Be4B on top of GaN(000-1) was studied in ML-r²SCAN, where its interface energy per unit area equals -0.20 J/m2.

Within ML-r²SCAN, YGa on top of CdSe(0001) is found to have an interface energy per unit area of -1.61 J/m2.

Within ML-r²SCAN, W5Si3 on top of AlGaN2(000-1) is found to have an interface energy per unit area of 1.89 J/m2.

Within ML-r²SCAN, TiN on top of GaP(001) is found to have an interface energy per unit area of 1.78 J/m2.

Within ML-r²SCAN, TaV2 on Ga2AsP(001) is found to have an interface energy per unit area of 0.09 J/m2.

Within ML-r²SCAN, Au3Zn on top of AlN(0001) is found to have an interface energy per unit area of 1.51 J/m2.

Ni2B on top of AlAs(001) was studied in ML-r²SCAN, where its interface energy per unit area equals 1.36 J/m2.

Within ML-r²SCAN, VIr on H-terminated diamond(001) is found to have an interface energy per unit area of 2.97 J/m2.

Cr3Si on top of Ga2AsSb(110) was studied in ML-r²SCAN, where its interface energy per unit area equals 1.99 J/m2.

Within ML-r²SCAN, ZrB2 on AlN(10-10) is found to have an interface energy per unit area of 2.98 J/m2.

Ta2B on top of AlN(0001) was studied in ML-r²SCAN, where its interface energy per unit area equals 3.03 J/m2.

Within ML-r²SCAN, Y5Sn3 on top of InAlP2(001) is found to have an interface energy per unit area of -0.95 J/m2.

HfSn on top of 6H-SiC(000-1) was studied in ML-r²SCAN, where its interface energy per unit area equals 1.32 J/m2.

Within ML-r²SCAN, LaZn on top of Si(001) is found to have an interface energy per unit area of -0.53 J/m2.

Within ML-r²SCAN, Ta2Se on top of SiGe(001) is found to have an interface energy per unit area of 0.50 J/m2.

ScH2 on ZnTe(001) was studied in ML-r²SCAN, where its interface energy per unit area equals 0.08 J/m2.

VB2 on top of GaN(10-10) was studied in ML-r²SCAN, where its interface energy per unit area equals 2.15 J/m2.

Within ML-r²SCAN, PdBi2 on top of c-BN(001) is found to have an interface energy per unit area of 5.05 J/m2.

PdCoO2 on ZnTe(110) was studied in ML-r²SCAN, where its interface energy per unit area equals -1.16 J/m2.

Within ML-r²SCAN, PtIn2 on top of ZnSe(001) is found to have an interface energy per unit area of 0.85 J/m2.

Ti2Ga on top of Ga2AsP(001) was studied in ML-r²SCAN, where its interface energy per unit area equals 0.26 J/m2.

Within ML-r²SCAN, VSb2 on top of SiGe(110) is found to have an interface energy per unit area of 0.90 J/m2.

SrSi on top of Ga2AsP(001) was studied in ML-r²SCAN, where its interface energy per unit area equals -0.51 J/m2.

PtGe2 on top of GaN(10-10) was studied in ML-r²SCAN, where its interface energy per unit area equals 1.40 J/m2.

Within ML-r²SCAN, AuZn on AlGaAs2(001) is found to have an interface energy per unit area of 0.68 J/m2.

Within ML-r²SCAN, TaSi2 on top of N-terminated diamond(110) is found to have an interface energy per unit area of 5.07 J/m2.

Within ML-r²SCAN, Zr5Te4 on BeTe(001) is found to have an interface energy per unit area of 0.31 J/m2.

Within ML-r²SCAN, Hf3Si2 on top of SiGe(001) is found to have an interface energy per unit area of 1.02 J/m2.

CaAu5 on Si(001), with segregated O was studied in ML-r²SCAN, where its interface energy per unit area equals -0.48 J/m2.

Within ML-r²SCAN, Sr5Ge3 on CdZnTe2(110) is found to have an interface energy per unit area of -1.16 J/m2.

HfW2 on ZnS(110) was studied in ML-r²SCAN, where its interface energy per unit area equals 0.54 J/m2.

Within ML-r²SCAN, ErSb on CdTe(001) is found to have an interface energy per unit area of -0.12 J/m2.